Surrogate-model predictions

compound; space group; system; method; remark; result
zinc-blende GaAs; -; C_As substitutional defect and one Ga atom in place of a host As atom side by side; estimated HSE06; shallow levels aren't counted; transition level above valence band (-1/-2) 0.78 eV
monoclinic Ga2O3; -; Li on Ga's site next to interstitial Be; estimated HSE06; shallow levels aren't counted; E(+1/0) − E_VBM 0.84 eV
beta-Si3N4; -; S at a N site beside C replacing a Si atom; ML-estimated HSE06; shallow levels aren't counted; E(+1/0) − E_VBM 3.13 eV
4H-SiC; -; complex of an Al atom occupying a Si site and a Ni interstitial; ML-estimated HSE06; shallow levels aren't counted; thermodynamic charge transition level (+1/0) from the valence band 0.65 eV
monoclinic HfO2; P21/c; interstitial Fe with Mg substituting for Hf as its nearest neighbour; ML-estimated HSE06; shallow levels aren't counted; -1/-2 level, VBM-referenced 4.29 eV
monoclinic ZrO2; -; In on the Zr sublattice as a nearest neighbour of a single Na atom replacing Zr; ML-HSE06; shallow levels aren't counted; transition level above valence band (-1/-2) 1.11 eV
wurtzite AlN; -; S on N's site next to Te on N's site; estimated HSE06; shallow levels aren't counted; transition level above valence band (+2/+1) 4.73 eV
rutile SnO2; -; complex of an interstitial Li atom and O occupying one Sn site at nearest-neighbour separation; ML-estimated HSE06; shallow levels aren't counted; +1/0 charge-state transition energy above the VBM 2.06 eV